# Neural-network predictions (not calculations)

We ran ML-r2SCAN on Nd2Fe2O3S2 (I4/mmm) (at 300 K) and found that its kL (no isotope scattering) is 3.6 W/mK.

When BiRuIrTeSeS (P21, no. 4) is calculated with ML-r2SCAN, the isotope-pure κph at T = 300 K, averaged over directions (BTE, r2SCAN) is 10.5 W/mK.

We ran ML-r2SCAN on Zn2O(CN2) (P4/nmm, no. 129) (absolute temperature 300 K) and found that its kL (no isotope scattering) is 7.1 W/mK.

When Ba2Fe2O5 (dibarium ferrite) (Cc, no. 9) (absolute temperature 300 K) is calculated with ML-r2SCAN+U, the kL (no isotope scattering) is 1.77 W/mK.

When LuAsO3 (Pnma, no. 62) (temperature: 300) is calculated with ML-r2SCAN, the isotope-pure κph at T = 300 K, averaged over directions (BTE, r2SCAN) is 6.6 W/mK.

When LaOI (P4/nmm) (at 300 K) is calculated with ML-r2SCAN, the kL (no isotope scattering) is 4.7 W/mK.

When CrVMoO7 (P-1, no. 2) (absolute temperature 300 K) is calculated with ML-r2SCAN+U, the kL (no isotope scattering) is 2.40 W/mK.

We ran ML-r2SCAN on BaSrSi2B4Se12 (P-1, no. 2) (temperature: 300) and found that its isotope-pure κph at T = 300 K, averaged over directions (BTE, r2SCAN) is 0.67 W/mK.

When Pt2S5 (Pbcn, no. 60) is calculated with ML-r2SCAN+rVV10, the isotope-pure κph at T = 300 K, averaged over directions (BTE, r2SCAN) is 24.3 W/mK.

We ran ML-r2SCAN on SmOF (samarium oxyfluoride) (P4/nmm, no. 129) (absolute temperature 300 K) and found that its kL (no isotope scattering) is 6.7 W/mK.

We ran ML-r2SCAN on Cd2Ga2O5 (Pbca) and found that its isotope-pure κph at T = 300 K, averaged over directions (BTE, r2SCAN) is 2.30 W/mK.

We ran ML-r2SCAN+rVV10 on Cs2LiAlAs2 (Ibam, no. 72) (temperature: 300) and found that its isotope-pure κph at T = 300 K, averaged over directions (BTE, r2SCAN) is 2.27 W/mK.

When Na2LaAg(GaO3)2 (P21/c, no. 14) (temperature: 300) is calculated with ML-r2SCAN, the isotope-pure κph at T = 300 K, averaged over directions (BTE, r2SCAN) is 1.59 W/mK.

We ran ML-r2SCAN on In2Te2P4Pb5O24 (P-1) (at 300 K) and found that its kL (no isotope scattering) is 0.84 W/mK.

When GaIn3S6 (P21/m, no. 11) (absolute temperature 300 K) is calculated with ML-r2SCAN, the kL (no isotope scattering) is 1.60 W/mK.

When Sc3TiAg3Ge4Se2S10 (P-1, no. 2) is calculated with ML-r2SCAN+rVV10, the isotope-pure κph at T = 300 K, averaged over directions (BTE, r2SCAN) is 0.95 W/mK.

We ran ML-r2SCAN+U on NaSr2AlPtF12 (C2/c, no. 15) (absolute temperature 300 K) and found that its kL (no isotope scattering) is 1.12 W/mK.

We ran ML-r2SCAN+rVV10 on TlScSeS (R3m, no. 160) (temperature: 300) and found that its isotope-pure κph at T = 300 K, averaged over directions (BTE, r2SCAN) is 1.75 W/mK.

When Li2CeAsN (I4/mmm, no. 139) is calculated with ML-r2SCAN, the isotope-pure κph at T = 300 K, averaged over directions (BTE, r2SCAN) is 7.5 W/mK.

We ran ML-r2SCAN on BaCd2Sb2 (I41/amd, no. 141) (temperature: 300) and found that its isotope-pure κph at T = 300 K, averaged over directions (BTE, r2SCAN) is 0.87 W/mK.

When AgMgAlTe3 (Cm) (at 300 K) is calculated with ML-r2SCAN+rVV10, the kL (no isotope scattering) is 2.25 W/mK.

When BaTiCu4Ag2Se4O20 (Pmn21, no. 31) (absolute temperature 300 K) is calculated with ML-r2SCAN, the kL (no isotope scattering) is 0.89 W/mK.

We ran ML-r2SCAN on PbO2F (R3m, no. 160) (absolute temperature 300 K) and found that its kL (no isotope scattering) is 2.09 W/mK.

We ran ML-r2SCAN on CdBe3Te4 (R3m, no. 160) and found that its isotope-pure κph at T = 300 K, averaged over directions (BTE, r2SCAN) is 11.4 W/mK.